| crystal | space group | system | theory | swap energy ΔE$_{swap}$ for two nearby atoms [eV] |
|---|---|---|---|---|
| Sc$_{3}$ZrSb$_{5}$ | P6$_{3}$/mcm | scandium–zirconium anti-site defect pair, charge: 0 | ML-r2SCAN+rVV10 | 0.61 |
| Ba$_{4}$PbBi$_{5}$ | Pmmm | bismuth–lead anti-site defect pair, charge: 0 | ML-r2SCAN | 0.10 |
| HfAgIn | Cmcm | hafnium–silver anti-site defect pair, charge: 0 | ML-r2SCAN | 1.35 |
| Rb$_{3}$Sr$_{2}$SbO$_{6}$ | C2/m | strontium–rubidium anti-site defect pair, charge: 0 | ML-r2SCAN | 0.73 |
| ordered Mg$_{0.75}$Cd$_{0.25}$Te | P$\bar{4}$3m | magnesium–cadmium anti-site defect pair, charge: 0 | ML-r2SCAN+rVV10 | -0.03 |
| Ca$_{6}$ZrMo$_{5}$S$_{8}$O$_{12}$ | Pca2$_{1}$ | molybdenum–zirconium anti-site defect pair, charge: 0 | ML-r2SCAN+rVV10 | 1.11 |
| K$_{2}$SrSi$_{2}$O$_{6}$ | C2/m | strontium–silicon anti-site defect pair, charge: 0 | ML-r2SCAN | 5.14 |
| BaBi$_{2}$ | Cmcm | bismuth–barium anti-site defect pair, charge: 0 | ML-r2SCAN+rVV10 | 2.30 |
| NaCu2Sn | P-3m1 | Cu and Sn on each other's sites, charge: 0 | ML-r2SCAN | 1.06 |
| ordered AlAs$_{0.25}$P$_{0.75}$ | P$\bar{4}$3m | arsenic–aluminum anti-site defect pair, charge: 0 | ML-r2SCAN | 3.21 |
| La2YB3O9 | C2/c | La and B on each other's sites, charge: 0 | ML-r2SCAN | 4.74 |
| MgAl$_{3}$PTe$_{4}$ | P1 | magnesium–aluminum anti-site defect pair, charge: 0 | ML-r2SCAN | 0.78 |
| V$_{6}$GaP | Pm$\bar{3}$ | phosphorus–vanadium anti-site defect pair, charge: 0 | ML-r2SCAN | 1.50 |
| VNiAu | I4mm | gold–vanadium anti-site defect pair, charge: 0 | ML-r2SCAN | 0.88 |
| ZrIrGa | P$\bar{6}$2m | iridium–zirconium anti-site defect pair, charge: 0 | ML-r2SCAN | 3.10 |
| MgIn3HgS6 | P4/mbm | Mg and Hg on each other's sites, charge: 0 | ML-r2SCAN+rVV10 | -0.11 |